Calculated results with some random noise added

- C54 titanium disilicide (space group Fddd), vacancy-mediated B diffusion on the Si sublattice: approximate DFT-r2SCAN migration energy along [1 1 0] 1.27 eV
- orthorhombic yttrium(III) fluoride (space group Pnma), W_{i} migration, +2 charge state, unpaired electrons: 2: approximate DFT-r2SCAN migration energy along [0 1 0] 1.61 eV
- rhombohedral lithium metatantalate (space group R3c), Pt_{i} migration, +2 charge state: approximate DFT-HSE06 3D migration energy barrier Em 1.28 eV
- rock-salt titanium(IV) carbide (space group Fm-3m), N_{i} migration: approximate DFT-r2SCAN 3D migration energy barrier Em 2.92 eV
- rock-salt zirconium(III) nitride (space group Fm-3m), vacancy-mediated Ge diffusion on the Zr sublattice: approximate DFT-r2SCAN 3D migration energy barrier Em 2.87 eV
- AlAs (space group F-43m), H migration by the interstitial mechanism, zinc-blende, charge +1: approximate DFT-HSE06 3D migration energy barrier Em 0.56 eV
- garnet Y3Al5O12 (space group Ia-3d), Au_{i} migration, +1 charge state: approximate DFT-r2SCAN 3D migration energy barrier Em 1.11 eV
- rhombohedral lanthanum aluminium oxide (space group R-3c), Li_{i} migration, +1 charge state: approximate DFT-r2SCAN 3D migration energy barrier Em 0.72 eV
- Sc2O3 (space group Ia-3), Cl migration by the interstitial mechanism, bixbyite, charge -1: approximate DFT-r2SCAN (remark: In r2SCAN a form with the displaced host atom further from the guest, or the host further rearranged, lies up to 0.6 eV below the lowest compact form) 3D migration energy barrier Em 1.79 eV
- monoclinic hafnium(IV) oxide (space group P2_1/c), vacancy-mediated Y diffusion on the Hf sublattice, -5 charge state: approximate DFT-r2SCAN (remark: The guest and the vacancy have formal charges of one sign, so they may repel, and be kept together only by the definition) migration energy along [0 0 1] 2.39 eV
- cuprite red copper oxide (space group Pn-3m), Ge_{i} migration, +2 charge state: approximate DFT-r2SCAN 3D migration energy barrier Em 0.71 eV
- tetragonal tin(II) oxide (space group P4/nmm), Hf_{i} migration, +2 charge state: approximate DFT-r2SCAN (remark: r2SCAN's barrier changed by +0.37 eV from the smaller supercell to the larger, so it may not be converged in the cell's size; In r2SCAN a form with the displaced host atom further from the guest, or the host further rearranged, lies up to 0.5 eV below the lowest compact form) migration barrier within the (0 0 1) plane 2.12 eV